Task: estimate the ML-r²SCAN result for Mn₂Fe₃Pd₃ (P4̄m2).
Answer: estimated band-gap energy 0.00 eV

Task: estimate the ML-r²SCAN result for the MoRh₃B(100) surface (Pm3̄m).
Answer: work function φ 4.59 eV

Q: What does ML-r²SCAN give for the Sc–Te antisite pair in Sc₇Te (Cmcm) (charge: 0)?
A: The formation energy of a close antisite pair is 1.64 eV.

Task: estimate the ML-r2SCAN+rVV10 result for melt-quenched amorphous SnTeGaOx (Sn:Te:Ga = 42:30:28) (remark: a learned potential made the glass).
Answer: E_form -1.66 eV per atom

Task: estimate the ML-r²SCAN result for a-Ga–Zn–P (75 at.% Ga, 14 at.% Zn and 11 at.% P) (remark: a learned potential made the glass).
Answer: density ρ 5.69 g cm⁻³

Q: What does ML-r²SCAN give for the Sc₄AlN₂(130) surface (Cmcm)?
A: The surface formation energy is 1.39 J m-2.

Q: What does ML-r2SCAN+rVV10 give for a SrTiO₃ (100)/LaN (100) stack, lattice match 2 (remark: this method failed a lab check)?
A: The work of separation per unit area is 2.29 J m-2.

Q: What does ML-r2SCAN with hybrid band edges give for an a-Si₀.₉Ca₀.₁O₁.₉/single-layer WS₂ stack (remark: a learned potential made the glass; this method failed a lab check)?
A: The conduction-band offset ΔE_c (Si₀.₉Ca₀.₁O₁.₉ relative to WS₂) is 2.58 eV.